Estimates, from a fitted model

# ML-estimated static dielectric constant
Na5YbBi2Mo4O19 is 11.8
Li2MgS2 (Immm) is 9.9
Ba2HoNbCe0.018O4.2252Te1.8108 is 27.8
BaLaGa3O7 is 13.8
BaSm2NiS5 is 20.8
CaHfGe3O9 is 10.2
KGeIO6 is 7.0
MnO6SrTe2 is 11.3
AgRhS2 is 14.6
Ba2HoNbNd0.0126Ce0.0054O6.04 is 39.6
GaLuO3 is 12.1
Na4Cr3WO14 is 7.3
MgZr0.97Hf0.03Ta2O8 is 24.2
Bi4Si2.9Hf0.1O12 is 16.0
TiSe1.85S0.15 (P-3m1, trigonal) is 71
Sr4TmB3O10 is 10.6
Ca5Ta4O15 is 36.4
YbHo4TaO10 is 19.9
Sm0.46Y0.54ScO3 is 23.2
GdTiSbO6 is 20.1
Na2MgV4O12 (P4/nbm, tetragonal) is 8.0
BaZn2Ga2As2P2 is 17.5
Ba1.92Nd0.04Ce0.024Sm0.016MgGe2O7 is 8.9
Al3NdO12Ti4 is 15.3